Estimates from a network trained on simulations.

| Formula | Symmetry | Theory | Result |
|---|---|---|---|
| Ru₂ZrAl | R3̄m | ML-DFT (r2SCAN) | absorptive part of the interband relative permittivity at 2 eV 17.0 |
| BRu₂O₆ | P321 | ML-DFT (r2SCAN) | C12 162 GPa |
| Sc4V2Cr3Si4Mo3 | P-4m2 | ML-DFT (r2SCAN) | longitudinal sound velocity v_L 6.60 km s⁻¹ |
| Y₅Rh₂ | C2/c | ML-DFT (r2SCAN) | S-wave velocity V_S 1.88 km s⁻¹ |
| Sn₂MoO₆ | P321 | ML-r2SCAN+U+rVV10 | hole effective mass along c 9.7 m₀ |
| P5H15C14O4 | Pmm2 | ML-DFT (r2SCAN) | non-SOC r2SCAN band gap 2.77 eV |
| ordered BaS₀.₂Se₀.₈ | Pmn2₁ | ML-r2SCAN+rVV10 | formation energy E_f calculated with spin–orbit coupling (SOC) -2.41 eV atom⁻¹ |
| SrAlSiH | P3m1 | ML-DFT (r2SCAN) | maximum shear piezoelectric charge constant 9.4 pC/N |